monoclinic NaMgPS$_4$(010) surface (space group Cc, monoclinic) / ML-r2SCAN+rVV10 / ionisation energy: 5.95 eV
P6$_3$mc GaN(10$\bar{1}$0) on top of Pm$\bar{3}$n Mo$_3$Ga(110) / ML-r2SCAN+rVV10 (remark: this method failed a lab check) / work of separation: 3.68 J/m²
tetragonal Ag$_2$BeSiSe$_4$ (space group I$\bar{4}$2m, tetragonal), paired Ag-on-Be and Be-on-Ag antisites, charge: 0 / ML-r2SCAN+rVV10 / total energy change on exchanging the positions of two nearby atoms: 0.15 eV
triclinic Rb$_3$Ba$_5$AcSb$_4$O$_8$ (space group P$\bar{1}$, triclinic) / ML-DFT (r2SCAN) / effective mass of electrons: 0.62 mₑ
Zr2Si on ZnSe(110) / ML-DFT (r2SCAN) / interfacial energy: 0.24 J/m²
Zr$_5$Te$_4$ deposited on 6H-SiC(0001) / ML-r2SCAN with HSE06 band edges (remark: this method failed a lab check) / barrier height Φ$_{Bn}$: 0.78 eV
monoclinic iridium diphosphide (space group P2$_1$/c, monoclinic) / ML-DFT (r2SCAN) / electronic dielectric constant: 15.6
In$_{0.53}$Zn$_{0.24}$Ga$_{0.11}$Sn$_{0.12}$O$_{1.44}$ glass / ML-DFT (r2SCAN) (remark: a learned potential made the glass) / low-frequency dielectric constant: 15.1